Machine-learning estimates, not calculations

ML-r²SCAN+rVV10 gives BeTe(100) on BaO(100) a work of separation of 1.7 J/m².
ML-r²SCAN+rVV10 predicts that MgB4(100) on ZnTe(111)B has a work of separation of 0.8 J/m².
ML-r²SCAN+rVV10 predicts that the Li(110)/MoO2(010) (tugarinovite structure) interface (remark: this method has passed no lab check, and failed one on pairs that react) has a work of separation of 2.6 J/m².
ML-r²SCAN+rVV10 gives Cu2HgSiTe4(001) on Ba3TiS5(001) a work of separation of 0.7 J/m².
ML-r²SCAN+rVV10 gives Ru(10-10) on CaSb2O6(11-20) (remark: this method failed a lab check: work of separation) a work of separation of 2.8 J/m².
ML-r²SCAN+rVV10 gives P4132 Nb3Al2C(100) on P63/mmc Lu(10-10) a work of separation of 3.5 J/m².
ML-r²SCAN+rVV10 gives TaB2(10-11) on TaVO5(100) (remark: this method failed a lab check: work of separation) a work of separation of 0.7 J/m².
ML-r²SCAN+rVV10 gives P63/mmc Hf(0001) on Pm-3m ScRh3(110) a work of separation of 5.9 J/m².
ML-r²SCAN+rVV10 gives AuSn4(110) on ZrSe2(0001) (remark: this method failed a lab check: work of separation) a work of separation of 0.4 J/m².
ML-r²SCAN+rVV10 gives Fd-3m NdMg2(110) on I-4 Ni3P(110) a work of separation of 2.7 J/m².
ML-r²SCAN+rVV10 predicts that the CoAl(110)/Mo2N(001) (anti-anatase structure) interface (remark: this method has passed no lab check, and failed one on pairs that react) has a work of separation of 3.5 J/m².
ML-r²SCAN+rVV10 predicts that CoSn2(110) on TaAs2(20-1) has a work of separation of 1.5 J/m².
ML-r²SCAN+rVV10 predicts that YbHg(110) on MgGeN2(010) (remark: this method failed a lab check: work of separation) has a work of separation of 1.6 J/m².
ML-r²SCAN+rVV10 gives the Zr(0001)/Nb2O5(110) (B-type pentoxide structure) interface (remark: this method failed a lab check: a work of adhesion's change between two substrates) a work of separation of 3.3 J/m².
ML-r²SCAN+rVV10 predicts that P42/mnm Ti2N(111) on P-3m1 PdTe2(0001) has a work of separation of 2.6 J/m².
ML-r²SCAN+rVV10 gives fcc Co(111) on BaSnF6(11-20) (remark: this method failed a lab check: work of separation) a work of separation of 0.4 J/m².